# Learned estimates of DFT results for real and hypothetical materials

| Crystal | Space group | Theory | Effective mass of holes [m_0] |
|---|---|---|---|
| Rb3AcB2O6 | P-3m1 | ML-r²SCAN | 2.7 |
| Cs5TlCl6 | P6_3/mmc | ML-r2SCAN+rVV10 | 7 |
| Rb2MnGeO4 | I-42m | ML-r2SCAN+rVV10 | 12 |
| Hf4SnGe3Te9Se3 | C2/c | ML-r2SCAN+rVV10 | 0.4 |
| TlHfO(AsO4) | P2_1/c | ML-r²SCAN | 3 |
| Pb3MgS4 | I-43m | ML-r²SCAN | 0.32 |
| K8Rb7LiMo8S32 | P-1 | ML-r2SCAN+rVV10 | 8 |
| B2O3 | R3 | ML-r2SCAN+rVV10 | 6 |
| SrZnMn2F8 | P2/m | ML-r2SCAN+U | 12 |
| TlBiIn2Br6 | P2_1/c | ML-r2SCAN+rVV10 | 1.1 |
| InGaAlSb3 | Imm2 | ML-r2SCAN+rVV10 | 0.29 |
| SrCaZnF6 | Pmmm | ML-r2SCAN+U | 5 |
| Ba4OSe3 | Pmm2 | ML-r²SCAN | 1.1 |
| Ca2HgGe3Bi2O12 | P31m | ML-r²SCAN | 3.0 |
| CaMnP2O7 | P21/c | ML-r2SCAN+U | 25 |
| Gd(SO4)Cl | P2_1/c | ML-r²SCAN | 3.0 |